Formula	Symmetry	Method	Onset of direct absorption at 10 per μm [eV]
S4H5O2N3	P21	ML-r²SCAN+rVV10 shifted to the HSE06 gap	3.89
Pu2MgGe2O9	P21/c	ML-r²SCAN shifted to the HSE06 gap	4.41
Cs4Ag2AsP	Amm2	ML-r²SCAN+rVV10 shifted to the HSE06 gap	2.31
Tl2HfO3	C2/m	ML-r²SCAN+rVV10 shifted to the HSE06 gap	3.16
AuScO(PO4)	Pnma	ML-r²SCAN shifted to the HSE06 gap	2.63
SrSb3O10	P-1	ML-r²SCAN+U+rVV10 shifted to the HSE06 gap	4.23
CaMn(SO4)2	P-3m1	ML-r²SCAN+U shifted to the HSE06 gap	7.55
Rb2Li4UTiPoO10	Pm	ML-r²SCAN shifted to the HSE06 gap	4.39
LiAgAl2Se4	I-4	ML-r²SCAN+rVV10 shifted to the HSE06 gap	4.12
LiSrScBr6	P-31c	ML-r²SCAN+rVV10 shifted to the HSE06 gap	4.72
Rb2MnSnCl6	Fm-3m	ML-r²SCAN+U+rVV10 shifted to the HSE06 gap	3.96
La3InAl2O9	P-3m1	ML-r²SCAN shifted to the HSE06 gap	6.07
ErFe2BP4O16	P1	ML-r²SCAN+U shifted to the HSE06 gap	4.38
K2Sr3Br4Cl4	P42/mnm	ML-r²SCAN+U shifted to the HSE06 gap	6.81
Li6O(PO4)F	F-43m	ML-r²SCAN shifted to the HSE06 gap	8.82
Ba3AlO4Cl	I4/mcm	ML-r²SCAN shifted to the HSE06 gap	6.41